Surrogate-model predictions

Pnma HfSi(110) on P63/mmc V2AlC(0001) / ML-estimated r2SCAN+rVV10 / work of separation per unit area: 3.92 J m-2
FeNi₃ (100) [Pm-3m]/SrSn (010) [Cmcm] / ML-estimated r2SCAN+rVV10 / work of separation per unit area: 1.75 J m-2
Pd₃Te₂ (110) [Cmcm]/RuAl (110) [Pm-3m] / ML-estimated r2SCAN+rVV10 / work of separation per unit area: 3 J m-2
ZrGe₂ (001) [Cmcm]/HoHg (100) [Pm-3m] / ML-estimated r2SCAN+rVV10 / work of separation per unit area: 2.61 J m-2
Au (110) [Fm-3m]/GeTe (11-20) [R3m] / ML-estimated r2SCAN+rVV10 (remark: this method failed a lab check: work of separation) / work of separation per unit area: 1.32 J m-2
LuPd (100) [Pm-3m]/SrTl (100) [Pm-3m] / ML-estimated r2SCAN+rVV10 / work of separation per unit area: 2.22 J m-2
NdTe (100) [Fm-3m]/WC (10-10) [P-6m2] / ML-estimated r2SCAN+rVV10 / work of separation per unit area: 2.24 J m-2
BaZrO₃ (100) [Pm-3m]/SiC₂N₄ (100) [Pn-3m] / ML-estimated r2SCAN+rVV10 / work of separation per unit area: 1.14 J m-2
Ni₃Sn₄ (100) [C2/m]/BaCO₃ (001) [Pnma] / ML-estimated r2SCAN+rVV10 (remark: this method failed a lab check: work of separation) / work of separation per unit area: 0.89 J m-2
Ag₂ZnSiS₄ (010) [Pc]/Er₂O₂Se (0001) [P-3m1] / ML-estimated r2SCAN+rVV10 / work of separation per unit area: 0.78 J m-2
Bi₂Ru₂O₇ (111) [Fd-3m]/Pt₃Te₄ (0001) [R-3m] / ML-estimated r2SCAN+rVV10 / work of separation per unit area: 0.6 J m-2
R-3m LiPb(10-11) on P63/mcm Ti5Si3(10-10) / ML-estimated r2SCAN+rVV10 / work of separation per unit area: 2.31 J m-2
W (110) on top of bismite-structured Bi₂O₃ (010) / ML-estimated r2SCAN+rVV10 (remark: this method failed a lab check: a work of adhesion's change between two substrates) / interface separation energy: 1.68 J m-2
Sb(0001) on SrMoO4(112) (scheelite structure) / ML-estimated r2SCAN+rVV10 (remark: this method failed a lab check: a work of adhesion's change between two substrates) / interface separation energy: 0.32 J m-2
Bi₃Se₄ (0001) [R-3m]/YRh₂ (100) [Fd-3m] / ML-estimated r2SCAN+rVV10 / work of separation per unit area: 2.69 J m-2
Pmmn Cu3Ge(001) on Cmcm TlI(001) / ML-estimated r2SCAN+rVV10 (remark: this method failed a lab check: work of separation) / work of separation per unit area: 0.78 J m-2
IrAs₃ (110) [Im-3]/ErNiSb (110) [F-43m] / ML-estimated r2SCAN+rVV10 / work of separation per unit area: 2.34 J m-2
BaBr₂ (100) [Pnma]/BaTiF₆ (01-12) [R-3m] / ML-estimated r2SCAN+rVV10 / work of separation per unit area: 0.41 J m-2
Ru (0001) on top of TiAl-terminated antiperovskite-structured Ti₃AlN (001) / ML-estimated r2SCAN+rVV10 (remark: this method has passed no lab check, and failed one on pairs that react) / interface separation energy: 4.7 J m-2
Mo₂B (211) [I4/mcm]/ZrC (100) [Fm-3m] / ML-estimated r2SCAN+rVV10 / work of separation per unit area: 3.31 J m-2
Pnnm OsP2(010) on Aea2 Si2CN4(100) / ML-estimated r2SCAN+rVV10 / work of separation per unit area: 1.22 J m-2
Cmcm Gd3NbO7(010) on Fm-3m BaS(100) / ML-estimated r2SCAN+rVV10 / work of separation per unit area: 0.59 J m-2
Ta₂C (01-11) [P-3m1]/TmAu (110) [Pm-3m] / ML-estimated r2SCAN+rVV10 / work of separation per unit area: 2.87 J m-2
Ni₃Ge (100) [Pm-3m]/InTaO₄ (110) [P2/c] / ML-estimated r2SCAN+rVV10 (remark: this method failed a lab check: work of separation) / work of separation per unit area: 1.96 J m-2